Estimates from a network trained on simulations for possibly hypothetical materials (not calculations).

ML-r²SCAN+rVV10 run on a-AlTiHfOx (Al:Ti:Hf = 48:45:7) (remark: a learned potential made the glass) finished: density = 4.11 g/cm³
ML-r²SCAN+rVV10 run on a-SiGePOx (Si:Ge:P = 54:32:14) (remark: a learned potential made the glass) finished: density = 2.75 g/cm³
ML-r²SCAN+rVV10 run on amorphous Sb25As17Se58 (remark: a learned potential made the glass) finished: density = 4.95 g/cm³
ML-r²SCAN+rVV10 run on a-Bi–Ge–Te–Se (5 at.% Bi, 21 at.% Ge, 36 at.% Te and 38 at.% Se) (remark: a learned potential made the glass) finished: density = 4.96 g/cm³
ML-r²SCAN+rVV10 run on amorphous Hf63La29Si8 oxide (remark: a learned potential made the glass) finished: density = 7.90 g/cm³
ML-r²SCAN+rVV10 run on amorphous Hf47Si28Y25 oxide (remark: a learned potential made the glass) finished: density = 6.46 g/cm³
ML-r²SCAN+rVV10 run on amorphous Se54Te46 (remark: a learned potential made the glass) finished: density = 5.10 g/cm³
ML-r²SCAN+rVV10 run on a-NaTaSiOx (Na:Ta:Si = 54:28:18) (remark: a learned potential made the glass) finished: density = 4.55 g/cm³
ML-r²SCAN run on amorphous Fe31Co22B47 (remark: a learned potential made the glass) finished: density = 6.99 g/cm³
ML-r²SCAN+rVV10 run on amorphous hafnium tellurium oxide (Te/(Hf+Te) = 0.45) (remark: a learned potential made the glass) finished: density = 7.19 g/cm³
ML-r²SCAN+rVV10 run on a-TiSiTaOx (Ti:Si:Ta = 66:25:9) (remark: a learned potential made the glass) finished: density = 3.84 g/cm³
ML-r²SCAN+rVV10 run on a-As–Te–S (8 at.% As, 64 at.% Te and 28 at.% S) (remark: a learned potential made the glass) finished: density = 4.92 g/cm³
ML-r²SCAN+rVV10 run on amorphous tantalum magnesium aluminum oxide (Mg/(Ta+Mg+Al) = 0.11, Al/(Ta+Mg+Al) = 0.03) (remark: a learned potential made the glass) finished: density = 7.24 g/cm³
ML-r²SCAN+rVV10 run on amorphous aluminum tantalum oxide (Ta/(Al+Ta) = 0.1) (remark: a learned potential made the glass) finished: density = 3.96 g/cm³
ML-r²SCAN+rVV10 run on a-GaSnZnMgOx (Ga:Sn:Zn:Mg = 53:20:14:13) (remark: a learned potential made the glass) finished: density = 5.43 g/cm³
ML-r²SCAN+rVV10 run on a-HfTaSiOx (Hf:Ta:Si = 72:17:11) (remark: a learned potential made the glass) finished: density = 8.39 g/cm³
ML-r²SCAN+rVV10 run on amorphous Sb11Se66S20Te3 (remark: a learned potential made the glass) finished: density = 4.15 g/cm³
ML-r²SCAN+rVV10 run on a-Bi–Si–Sb–Se (56 at.% Bi, 5 at.% Si, 30 at.% Sb and 9 at.% Se) (remark: a learned potential made the glass) finished: density = 6.91 g/cm³
ML-r²SCAN run on Fe–B–P amorphous alloy (74 at.% Fe, 11 at.% B and 15 at.% P) (remark: a learned potential made the glass) finished: density = 7.06 g/cm³
ML-r²SCAN+rVV10 run on amorphous tellurium titanium oxide (Ti/(Te+Ti) = 0.33) (remark: a learned potential made the glass) finished: density = 5.06 g/cm³
ML-r²SCAN+rVV10 run on a-GaAlBaOx (Ga:Al:Ba = 43:37:20) (remark: a learned potential made the glass) finished: density = 4.37 g/cm³
ML-r²SCAN+rVV10 run on amorphous tantalum zinc oxide (Zn/(Ta+Zn) = 0.21) (remark: a learned potential made the glass) finished: density = 7.44 g/cm³
ML-r²SCAN+rVV10 run on a-BiTeOx (Bi:Te = 73:27) (remark: a learned potential made the glass) finished: density = 7.70 g/cm³
ML-r²SCAN+rVV10 run on a-NbBMgOx (Nb:B:Mg = 60:31:9) (remark: a learned potential made the glass) finished: density = 3.72 g/cm³
ML-r²SCAN run on Ni–Nb–Ta amorphous alloy (65 at.% Ni, 25 at.% Nb and 10 at.% Ta) (remark: a learned potential made the glass) finished: density = 10.07 g/cm³
ML-r²SCAN+rVV10 run on amorphous Si81Ca19 oxynitride with 55% N (remark: a learned potential made the glass) finished: density = 2.83 g/cm³
ML-r²SCAN+rVV10 run on a-Si-Mg-O-N (cation ratio Si:Mg = 56:44, N/(N+O) = 0.05) (remark: a learned potential made the glass) finished: density = 2.73 g/cm³
ML-r²SCAN run on W–Fe–B amorphous alloy (73 at.% W, 10 at.% Fe and 17 at.% B) (remark: a learned potential made the glass) finished: density = 16.52 g/cm³
ML-r²SCAN+rVV10 run on a-SiGaOx (Si:Ga = 63:37) (remark: a learned potential made the glass) finished: density = 2.98 g/cm³
ML-r²SCAN+rVV10 run on a-SnInMgZnOx (Sn:In:Mg:Zn = 75:9:8:8) (remark: a learned potential made the glass) finished: density = 6.38 g/cm³
ML-r²SCAN+rVV10 run on amorphous W51Hf49 oxide (remark: a learned potential made the glass) finished: density = 6.86 g/cm³
ML-r²SCAN+rVV10 run on a-SiZrLiOx (Si:Zr:Li = 72:16:12) (remark: a learned potential made the glass) finished: density = 2.71 g/cm³